Surrogate-model predictions (not simulated directly)

With ML-r2SCAN+rVV10, we obtain for the In(101)–1L-HfS$_2$ interface a work of adhesion W$_{adh}$ for rigid separation of 0.50 J/m2.
With ML-r2SCAN+rVV10 with HSE06 band edges, we obtain for the Tl(10$\bar{1}$0)–1L-BiOCl interface (remark: this method failed a lab check) an n-type Schottky barrier of -0.38 eV.
With ML-HSE06 with spin–orbit coupling, we obtain for an AlAs$_{1-x}$P$_x$ (x = 0.1875)/Si$_{1-x}$Ge$_x$ (x = 0.1875) heterostructure grown on Si$_{0.8125}$Ge$_{0.1875}$(001) (remark: this method failed a lab check) a conduction-band edge of the second layer above that of the first layer of -0.08 eV.
Calculations on the SbTa$_3$O$_9$ (001) surface (P2$_1$/m) (from the bulk band edges) with ML-HSE06 yield an IP of 7.45 eV.
Calculations on a K$_x$Na$_{1-x}$SbO$_3$ (x = 0.5)/SrTiO$_3$ heterostructure grown on Sr$_{0.5}$Pb$_{0.5}$TiO$_3$(001) with an ML model of a dielectric-dependent hybrid with spin–orbit coupling (remark: this method failed a lab check) yield a conduction-band edge of the second layer above that of the first layer of 2.07 eV.
Calculations on the Fe(100)/K$_3$P(10$\bar{1}$1) contact, coincidence cell 3 with ML-r2SCAN+rVV10 with HSE06 band edges (remark: this method failed a lab check) yield an n-type Schottky barrier of -0.13 eV.
Calculations on dysprosium niobate (DyNbO$_4$) (P2$_1$2$_1$2) with ML-r2SCAN+U yield a G-modulus of 72 GPa.
Calculations on a N vacancy in Ti$_2$HfN$_4$ (Fd$\bar{3}$m) with ML-DD-RSH-CAM (remark: further charges may be stable) yield a charge-state transition level (0/1+) referenced to the VBM of 1.42 eV.
With ML-r2SCAN+rVV10, we obtain for CaZr4GeSe12 (P21) an electron band mass of 0.89 m_0.
Calculations on the ZnNbMg$_{14}$ (10$\bar{1}$0) surface (P6$_3$mc) with ML-RPBE yield a H adsorption energy (RPBE) of -0.23 eV.
Calculations on CoZn$_7$Se$_8$ (F$\bar{4}$3m) with ML-r²SCAN yield an effective mass of holes of 1.09 m_0.
With ML-r2SCAN+D4, we obtain for a (001)-oriented surface of selenium disulfide (SeS$_2$) (C2) a surface energy per unit area of 0.12 J/m2.
Calculations on a Nb atom occupying a Np lattice site in NpInO$_4$ (P2/c) with ML-DD-RSH-CAM (remark: further charges may be stable) yield a charge-state transition level (0/1+) referenced to the VBM of 2.31 eV.
Calculations on amorphous Y80W14Ge6 oxide with ML-r2SCAN+rVV10 (remark: a learned potential made the glass) yield a modulus of elasticity in tension of 102 GPa.
Calculations on an YGe contact to In$_2$AsP(001) with ML-r²SCAN yield an interface energy per unit area of -0.52 J/m2.
Calculations on Tb4CeUSe5S5 (Pnma) with ML-r2SCAN+rVV10 yield an effective mass of holes of 15.2 m_0.